Neural-network predictions for possibly hypothetical materials.

Calculations on Ga<sub>2</sub>Au<sub>5</sub>Sr<sub>2</sub> [P4/mmm, #123] with ML-DFT (r2SCAN) yield a plasma frequency of 5.3 eV.

With ML-DFT (r2SCAN), we obtain for the (11-20) surface of SrRhCu2 [R3m] a surface energy of 1.2 J/m2.